Estimated by a model fitted to DFT

monoclinic zirconium oxide, magnesium-manganese pair (Mg_Zr–Mn_i)
functional: surrogate HSE06
complex binding energy (energy cost of separating the pair) for Fermi level at the host's own trapped hole's level: -0.03 eV

corundum (aluminium oxide), manganese-nickel pair (Mn_Al–Ni_Al)
functional: surrogate HSE06
complex binding energy (energy cost of separating the pair) for Mn_Al (q = +1) + Ni_Al (q = +1) ⇌ (Mn_Al-Ni_Al) (q = +2): -0.06 eV

β-Ga2O3 (space group C2/m), Mo on Ga's site next to interstitial Cr
functional: surrogate HSE06
complex binding energy (energy cost of separating the pair) for Mo_Ga (q = 0) + Cr_i (q = +1) ⇌ (Mo_Ga-Cr_i) (q = +1): 0.45 eV

ferroelectric orthorhombic hafnium dioxide, magnesium-sodium pair (Mg_Hf–Na_i)
functional: estimated HSE06
complex binding energy (energy cost of separating the pair) for Mg_Hf (q = -2) + Na_i (q = +1) ⇌ (Mg_Hf-Na_i) (q = -1): 1 eV

4H-silicon carbide, fluorine-nitrogen pair (F_i–N_i)
functional: estimated HSE06
complex binding energy (energy cost of separating the pair) for F_i (q = +1) + N_i (q = 0) ⇌ (F_i-N_i) (q = +1): 1.81 eV

bixbyite In2O3 (space group Ia-3), Te on O's site next to Zn on In's site
functional: surrogate HSE06
complex binding energy (energy cost of separating the pair) for neutral pair from neutral constituents: 1.67 eV

cubic indium(III) phosphide (space group F-43m, #216), arsenic-zinc pair (As_In–Zn_In)
functional: ML-HSE06
complex binding energy (energy cost of separating the pair) for As_In (q = +2) + Zn_In (q = -1) ⇌ (As_In-Zn_In) (q = +1): 0.59 eV

wurtzite gallium(III) nitride, iron-niobium pair (Fe_Ga–Nb_Ga)
functional: surrogate HSE06
complex binding energy (energy cost of separating the pair) for Fermi energy at the valence band edge: 0.12 eV

zinc-blende SiGe (space group F-43m, #216), gold-bismuth pair (Au_Si–Bi_Ge), compositionally ordered alloy
functional: ML-predicted HSE06
complex binding energy (energy cost of separating the pair) for Au_Si (q = -2) + Bi_Ge (q = +1) ⇌ (Au_Si-Bi_Ge) (q = -1): 0.92 eV

zinc-blende gallium(III) phosphide (space group F-43m, #216), iron-vacancy pair (Fe_Ga–V_Ga)
functional: ML-predicted HSE06
complex binding energy (energy cost of separating the pair) for Fe_Ga (q = -1) + V_Ga (q = -2) ⇌ (Fe_Ga-V_Ga) (q = -3): -0.17 eV

w-aluminum nitride, complex of yttrium on the aluminum site and a vanadium interstitial defect
functional: ML-predicted HSE06
complex binding energy (energy cost of separating the pair) for Y_Al (q = 0) + vanadium_i (q = +1) ⇌ (Y_Al-vanadium_i) (q = +1): 0.43 eV

silicon-I, copper-manganese pair (Cu_i–Mn_i)
functional: estimated HSE06
complex binding energy (energy cost of separating the pair) for Fermi energy at the conduction band edge: 0.87 eV

diamond-cubic Ge (space group Fd-3m), Te on Ge's site next to Te on Ge's site
functional: surrogate HSE06
complex binding energy (energy cost of separating the pair) for Te_Ge (q = +2) + Te_Ge (q = +2) + 2 e⁻ ⇌ (Te_Ge-Te_Ge) (q = +2): -0.13 eV

Cu2O (space group Pn-3m), Mn on Cu's site next to Zn on Cu's site
functional: ML-HSE06
complex binding energy (energy cost of separating the pair) for Mn_Cu (q = +1) + Zn_Cu (q = +1) ⇌ (Mn_Cu-Zn_Cu) (q = +2): -0.23 eV

zinc-blende gallium(III) arsenide, carbon-sulfur pair (C_Ga–S_As)
functional: estimated HSE06
complex binding energy (energy cost of separating the pair) for C_Ga (q = +1) + S_As (q = +1) ⇌ (C_Ga-S_As) (q = +2): -0.36 eV

rhombohedral lanthanum aluminum oxide (space group R-3c, #167), calcium-nitrogen pair (Ca_La–N_O)
functional: estimated HSE06
complex binding energy (energy cost of separating the pair) for Ca_La (q = -1) + N_O (q = +4) ⇌ (Ca_La-N_O) (q = +3): 1.1 eV

α-quartz silicon dioxide, gallium-iron pair (Ga_Si–Fe_i)
functional: estimated HSE06
complex binding energy (energy cost of separating the pair) for Ga_Si (q = -1) + Fe_i (q = +1) ⇌ (Ga_Si-Fe_i) (q = 0): 1.48 eV

CuAu-I ordered InGaAs2 (space group P-4m2), C on As's site next to Mg on Ga's site, an ordered alloy
functional: ML-estimated HSE06
complex binding energy (energy cost of separating the pair) for Fermi energy at mid-gap: -0.14 eV

2H-WS2 (space group P63/mmc), C on W's site next to Hf on W's site
functional: estimated HSE06
complex binding energy (energy cost of separating the pair) for C_W (q = -1) + Hf_W (q = -2) ⇌ (C_W-Hf_W) (q = -3): -0.3 eV

2H-WSe2 (space group P63/mmc), C on W's site next to interstitial F
functional: estimated HSE06
complex binding energy (energy cost of separating the pair) for C_W (q = 0) + F_i (q = -1) ⇌ (C_W-F_i) (q = -1): 0.34 eV

cubic BAs (space group F-43m), Be on B's site next to N on As's site
functional: ML-predicted HSE06
complex binding energy (energy cost of separating the pair) for Fermi energy at the conduction band edge: 0.79 eV

molybdenite (molybdenum(IV) sulfide) (space group P6_3/mmc, #194), iron-vacancy pair (Fe_Mo–V_S)
functional: ML-HSE06
complex binding energy (energy cost of separating the pair) for Fe_Mo (q = 0) + V_S (q = 0) ⇌ (Fe_Mo-V_S) (q = 0): 0.09 eV

zincite (zinc(II) oxide), niobium-niobium pair (Nb_Zn–Nb_Zn)
functional: ML-estimated HSE06
complex binding energy (energy cost of separating the pair) for Nb_Zn (q = +1) + Nb_Zn (q = +1) ⇌ (Nb_Zn-Nb_Zn) (q = +2): -0.15 eV

cubic boron nitride (space group F-43m, #216), lanthanum-hydrogen pair (La_B–H_i)
functional: ML-predicted HSE06
complex binding energy (energy cost of separating the pair) for La_B (q = 0) + H_i (q = -1) ⇌ (La_B-H_i) (q = -1): 0.81 eV

hafnon (hafnium orthosilicate), copper-vacancy pair (Cu_Hf–V_O)
functional: estimated HSE06
complex binding energy (energy cost of separating the pair) for Cu_Hf (q = -2) + V_O (q = +2) ⇌ (Cu_Hf-V_O) (q = 0): 2.7 eV

alpha-SnO (space group P4/nmm), Na on Sn's site next to Ta on Sn's site
functional: ML-HSE06
complex binding energy (energy cost of separating the pair) for neutral pair from neutral constituents: 0.92 eV

cubic carbon (space group Fd-3m, #227), arsenic-zinc pair (As_C–Zn_C)
functional: estimated HSE06
complex binding energy (energy cost of separating the pair) for As_C (q = +1) + Zn_C (q = -1) ⇌ (As_C-Zn_C) (q = 0): 1.75 eV

sinoite (disilicon dinitride oxide), scandium-fluorine pair (Sc_Si–F_i)
functional: surrogate HSE06
complex binding energy (energy cost of separating the pair) for neutral pair from neutral constituents: 1.55 eV

monoclinic IGZO (space group P2/m, #10), silicon-vacancy pair (Si_Ga–V_Zn), compositionally ordered alloy
functional: ML-estimated HSE06
complex binding energy (energy cost of separating the pair) for neutral pair from neutral constituents: 2.4 eV

rutile GeO2 (space group P42/mnm), interstitial F next to interstitial K
functional: ML-predicted HSE06
complex binding energy (energy cost of separating the pair) for Fermi energy at the valence band edge: 0.04 eV

ceria (CeO2), Sc substituting for Ce next to Ge substituting for Ce
functional: ML-predicted HSE06
complex binding energy (energy cost of separating the pair) for neutral pair from neutral constituents: 0.49 eV

zinc-blende GaSb (space group F-43m), Sc on Ga's site next to Zn on Ga's site
functional: ML-HSE06
complex binding energy (energy cost of separating the pair) for Sc_Ga (q = 0) + Zn_Ga (q = -1) ⇌ (Sc_Ga-Zn_Ga) (q = -1): 0 eV